{"compound": "Si26H38N4NiO4", "space_group": "P-1", "method": "ML-r²SCAN+rVV10", "effective hole mass [m_0]": 8.0}
{"compound": "Gd5Fe2O12", "space_group": "P1", "method": "ML-r²SCAN+U", "effective hole mass [m_0]": 6.8}
{"compound": "Rb2KScH6", "space_group": "Fm-3m", "method": "ML-DFT-r2SCAN", "effective hole mass [m_0]": 2.07}
{"compound": "Gd2YGa3Se6O3", "space_group": "Pca21", "method": "ML-DFT-r2SCAN", "effective hole mass [m_0]": 0.92}
{"compound": "AgRuS2IO12", "space_group": "P-1", "method": "ML-r²SCAN+rVV10", "effective hole mass [m_0]": 7.0}
{"compound": "C18H13F5", "space_group": "P-1", "method": "ML-r²SCAN+rVV10", "effective hole mass [m_0]": 8.6}
{"compound": "BaRaMo2O8", "space_group": "P-1", "method": "ML-DFT-r2SCAN", "effective hole mass [m_0]": 7.6}
{"compound": "Na3InS3", "space_group": "P21/c", "method": "ML-DFT-r2SCAN", "effective hole mass [m_0]": 3.02}
{"compound": "Mg2CdIn3Ag3Se9", "space_group": "I-4", "method": "ML-HSE06 with spin-orbit coupling where it matters, averaged at 300 K, over all directions", "direction-averaged hole mass from HSE06 [m_0]": 0.87}
{"compound": "Hf2GeN4", "space_group": "R-3", "method": "ML-DFT-r2SCAN", "effective hole mass [m_0]": 1.75}
{"compound": "SbOCl", "space_group": "Pnma", "method": "ML-DFT-r2SCAN", "effective hole mass [m_0]": 1.63}
{"compound": "Nb3AsV6O24", "space_group": "R3", "method": "ML-DFT-r2SCAN", "effective hole mass [m_0]": 6.2}
{"compound": "Sr3In2As4", "space_group": "Pnnm", "method": "ML-r²SCAN+rVV10", "effective hole mass [m_0]": 0.37}
{"compound": "K3Tl3SrI8", "space_group": "R-3m", "method": "ML-r²SCAN+rVV10", "effective hole mass [m_0]": 1.57}
{"compound": "LaCrS3", "space_group": "Pc", "method": "ML-DFT-r2SCAN", "effective hole mass [m_0]": 1.16}
{"compound": "Sr2ScGaS5", "space_group": "Cmc21", "method": "ML-DFT-r2SCAN", "effective hole mass [m_0]": 1.35}
{"compound": "CdZn2O3", "space_group": "Imm2", "method": "ML-DFT-r2SCAN", "effective hole mass [m_0]": 1.45}
{"compound": "YPO3", "space_group": "R3m", "method": "ML-DFT-r2SCAN", "effective hole mass [m_0]": 2.42}
{"compound": "Ra2SrSeO6", "space_group": "Fm-3m", "method": "ML-DFT-r2SCAN", "effective hole mass [m_0]": 3.3}
{"compound": "V2Cr6Sn3GeO31", "space_group": "C2/c", "method": "ML-r²SCAN+rVV10", "effective hole mass [m_0]": 11.8}
{"compound": "K6Ge2O7", "space_group": "P21/c", "method": "ML-DFT-r2SCAN", "effective hole mass [m_0]": 18.8}
{"compound": "Rb2B2", "space_group": "I41/acd", "method": "ML-DFT-r2SCAN", "effective hole mass [m_0]": 1.63}
{"compound": "NaLiHfGeO5", "space_group": "P21", "method": "ML-DFT-r2SCAN", "effective hole mass [m_0]": 3.5}
{"compound": "GaAl3N4", "space_group": "Pm", "method": "ML-r²SCAN+rVV10", "effective hole mass [m_0]": 1.65}